Surrogate-model predictions for known or invented materials (not calculations).

1. ZnSn2O5 (space group Cmcm), (110) surface: ML-r2SCAN ionization potential 6.68 eV
2. orthorhombic calcium selenite (CaSeO₃) (space group No. 62), (001)-oriented surface: ML-r²SCAN+rVV10 ionization potential 6.28 eV
3. cubic SnAs₄Se₈(100) slab (space group No. 216): ML-r²SCAN+rVV10 ionization potential 5.28 eV
4. orthorhombic Ba₃ZnSe₄ (barium zinc selenide) (space group No. 31), (010)-oriented surface: ML-r2SCAN ionization potential 4.22 eV
5. rhombohedral PbBi₂Se₂S₂(0001) slab (space group No. 166): ML-r²SCAN+rVV10 ionization potential 6.10 eV
6. orthorhombic Cd₂InSbS₂(010) slab (space group No. 44): ML-r2SCAN ionization potential 5.09 eV
7. rhombohedral CsLuMg₂Cd₂O₈(20-25) slab (space group No. 166): ML-r²SCAN+rVV10 ionization potential 4.09 eV
8. SnRuSbO6 (space group P42nm), (110) surface: ML-r2SCAN ionization potential 5.79 eV
9. alpha-copper dinitrate(100) slab: ML-r2SCAN ionization potential 7.54 eV
10. Al2Sn2Te5 (space group P-3m1), (0001) surface: ML-r²SCAN+rVV10 ionization potential 4.45 eV
11. monoclinic MgGe₂B₁₂(10-3) slab (space group No. 12): ML-r²SCAN+rVV10 ionization potential 4.73 eV
12. orthorhombic Li₂BeSe₂ (lithium beryllium selenide) (space group No. 72), (110)-oriented surface: ML-r2SCAN ionization potential 4.85 eV
13. trigonal thallous selenite (Tl₂SeO₃) (space group No. 147), (01-11)-oriented surface: ML-r²SCAN+rVV10 ionization potential 5.23 eV
14. orthorhombic FeIn₂Te₄ (iron indium telluride) (space group No. 31), (001)-oriented surface: ML-r²SCAN+rVV10 ionization potential 4.90 eV
15. monoclinic gallium orthoniobate (GaNbO₄) (space group No. 12), (001)-oriented surface: ML-r2SCAN ionization potential 7.22 eV
16. rhombohedral LiBiS₂ (lithium bismuth sulfide) (space group No. 148), (10-11)-oriented surface: ML-r²SCAN+D4 ionization potential 5.21 eV